Output of a DFT surrogate for known or invented materials (not first-principles results).

zinc thioaluminate (100)/trigonal silica(101̄0) | ML-r2SCAN+rVV10 with HSE06 band edges | hole barrier from ZnAl₂S₄ into SiO₂ 2.32 eV
Cs₂PtC₂(101̄0)/cubic lead titanate (100) | ML-r2SCAN+rVV10 with HSE06 band edges | hole barrier from Cs₂PtC₂ into PbTiO₃ 2.51 eV
strontium chloride (111)/lanthanum bromide (112̄0) | ML-r2SCAN+rVV10 with HSE06 band edges | hole barrier from SrCl₂ into LaBr₃ -0.28 eV
lanthanum phosphide (100)/gallium arsenide (110) | ML-r2SCAN+rVV10 with HSE06 band edges | hole barrier from LaP into GaAs 0.26 eV
copper tungsten sulfide (001)/titanium disulfide (0001) | ML-r2SCAN+rVV10 with HSE06 band edges | hole barrier from Cu₂WS₄ into TiS₂ -0.48 eV
barium stannate (100)/indium(III) selenide (101̄0) | ML-r2SCAN+rVV10 with HSE06 band edges | hole barrier from BaSnO₃ into In₂Se₃ -1.46 eV
Imma Zn2SnO4(010) [spinel (110)] on Fd-3m Si(111), fit 3 | ML-r2SCAN+rVV10 with HSE06 band edges | hole barrier from Zn₂SnO₄ into Si -2.15 eV
zinc selenide (100)/hafnium germanate (001) | ML-r2SCAN+rVV10 with HSE06 band edges | hole barrier from ZnSe into HfGeO₄ 3.90 eV